A fitted model's guesses for materials that may not exist:

With ML-DFT (r2SCAN), we obtain for Tl2Sb2TeSe2S (P-1, No. 2) an ε∞ (r2SCAN) of 16.4.
Calculations on a neutral Ga vacancy in V2GaN (P63/mmc) (Ga-rich) with ML-DFT (PBEsol) yield a formation energy of 1.87 eV.
With an ML model of a dielectric-dependent hybrid + spin-orbit coupling, we obtain for the SrHf0.5Ti0.5O3/SrZr0.25Hf0.75O3 heterojunction, (001) orientation, at the in-plane lattice constant of NdScO3 (remark: this method failed a lab check) a conduction band offset ΔEc (positive if lower in SrHf0.5Ti0.5O3) of 1.19 eV.
With ML-DFT (PBEsol), we obtain for AuLaRh2 (I4/mmm, No. 139) a predicted band gap Eg of 0.00 eV.
Calculations on Li2FeRhO4 (Imma) with ML-r²SCAN+U yield a bulk modulus of 134 GPa.
Calculations on the amorphous Al2O3–largely disordered Pb3Ir interface with ML-DFT (r2SCAN) (remark: a learned potential made the glass; this method failed a lab check) yield an effective gate work function φm,eff of 4.00 eV.
Calculations on Nb3Ni2 (100) (P4/mbm, No. 127) with ML-DFT (r2SCAN) yield an electron work function of 4.07 eV.
With ML-DFT (r2SCAN), we obtain for Nb3Y on amorphous ZrO2 with 2 O/nm² between them (remark: a learned potential made the glass) a W_sep (unrelaxed) of 3.98 J/m^2.
Calculations on manganese-site rhenium in ThMn2Zn3N6 (P63/mmc, No. 194) with ML-hybrid DFT (HSE06) (remark: further charges may be stable) yield an E(+/0) - E_VBM of 1.42 eV.
Calculations on Fe3Ga4Al4 (R-3, No. 148) with ML-DFT (r2SCAN) yield an unscreened plasma frequency of 1.90 eV.
With ML-hybrid DFT (HSE06), we obtain for LiIn3P2S2 (P-4m2, No. 115) a predicted band gap Eg of 1.86 eV.
With ML-DFT (r2SCAN), we obtain for Au6AlS2 (C2/m, No. 12) an electrical resistivity at 300 K of 34.7 μΩ cm.
With ML-r²SCAN+rVV10, we obtain for rhombohedral ZnSnF6(11-20) grown on orthorhombic YFeO3(100) (remark: this method failed a lab check) a work of interfacial separation of 1.79 J/m^2.
With ML-DFT (r2SCAN), we obtain for Li24Zr6O19(O2)5 (P1, No. 1) a predicted band gap Eg of 3.11 eV.
With ML-r²SCAN+rVV10, we obtain for SrTh2Te5 (P21/c, No. 14) a ΔEf of -1.62 eV atom⁻¹.
Calculations on the In0.375Ga0.625As0.875Sb0.125/Zn0.125Mg0.875S heterojunction, (001) orientation, at the in-plane lattice constant of Zn0.6875Cd0.3125Se with ML-HSE06 + spin-orbit coupling (remark: this method failed a lab check) yield a conduction band offset ΔEc (positive if lower in In0.375Ga0.625As0.875Sb0.125) of 0.93 eV.